formula, space group, case, method, ionisation energy [eV]
stannite Ag2ZnSnS4, -, "(211) surface plane, from the bulk band edges", ML-HSE06, 6.28
tetragonal KSbF6, "P42/mcm, tetragonal", "(100) surface plane, from the bulk band edges", ML-r²SCAN, 10.35
Y2O2(CN2), P-3m1, "(0001) surface, from the bulk band edges", ML-HSE06, 6.73
monoclinic Cs4V2O7 (cesium vanadium oxide), "C2/m, monoclinic", "(11-1) surface plane, from the bulk band edges", ML-r²SCAN, 4.68
monoclinic Ca2Bi2O5 (calcium bismuth oxide), "P21/m, monoclinic", "(001) surface plane, from the bulk band edges", ML-HSE06, 5.35
triclinic KCdGaAs2 (potassium cadmium gallium arsenide), "P-1, triclinic", "(100) surface plane, from the bulk band edges", ML-HSE06, 3.25
C9H12BNO4, P21, "(20-1) surface, from the bulk band edges", ML-r²SCAN, 5.95
monoclinic ThAl4C4 (thorium aluminum carbide), "P2/m, monoclinic", "(010) surface plane, from the bulk band edges", ML-r²SCAN, 3.86